Estimates for ideal, clean interfaces

PtGe(001) deposited on BaSnO3(100) was studied in surrogate r²SCAN+rVV10 (remark: this method failed a lab check: work of separation), where its work of interfacial separation equals 1.53 J/m². Within surrogate r²SCAN+rVV10, ThN(100) deposited on PbTi3O7(001) (remark: this method failed a lab check: work of separation) is found to have a work of interfacial separation of 2.49 J/m². Within surrogate r²SCAN+rVV10, TiB2(0001) deposited on BaAg2(011) is found to have a work of interfacial separation of 2.28 J/m². Within surrogate r²SCAN+rVV10, Pd2B(110) deposited on V3Sn(110) is found to have a work of interfacial separation of 4.31 J/m². Pnma TiB(210) on I4/mcm Ta2B(101) was studied in surrogate r²SCAN+rVV10, where its work of interfacial separation equals 4.57 J/m². Within surrogate r²SCAN+rVV10, I4/mcm Ta5Ge3(110) on Pnma NiSi(111) is found to have a work of interfacial separation of 4.02 J/m². Within surrogate r²SCAN+rVV10, I4/mmm Hf3Te2(001) on C2/c SrGeO3(11-1) (remark: this method failed a lab check: work of separation) is found to have a work of interfacial separation of 0.41 J/m². Within surrogate r²SCAN+rVV10, Cu2ZnSnS4(100) deposited on PrN(100) is found to have a work of interfacial separation of 0.93 J/m². Within surrogate r²SCAN+rVV10, Ni3S2(01-12) deposited on Ga(001) is found to have a work of interfacial separation of 2.48 J/m². Within surrogate r²SCAN+rVV10, I4/mmm TiH2(101) on 6H SiC(0001)A (remark: this method failed a lab check: work of separation) is found to have a work of interfacial separation of 3.15 J/m². Fd-3m ScNi2(111) on Aea2 Si2CN4(100) was studied in surrogate r²SCAN+rVV10 (remark: this method failed a lab check: work of separation), where its work of interfacial separation equals 2.05 J/m². Within surrogate r²SCAN+rVV10, NbSe2(0001) deposited on TaO2(101) is found to have a work of interfacial separation of 1.24 J/m². R-3m Bi2Se3(0001) on Fm-3m AgBr(111) was studied in surrogate r²SCAN+rVV10, where its work of interfacial separation equals 0.44 J/m². Within surrogate r²SCAN+rVV10, Ag2BaSnSe4(010) deposited on Pr2O2Te(101) is found to have a work of interfacial separation of 0.58 J/m². Co-terminated CoSi(111) covered by Al(111) was studied in surrogate r²SCAN+rVV10 (remark: this method has passed no lab check, and failed one on pairs that react), where its work of separation (WoS) equals 2.69 J/m². Within surrogate r²SCAN+rVV10, P-43m Cu3NbS4(100) on Fm-3m MgO(100) is found to have a work of interfacial separation of 0.67 J/m².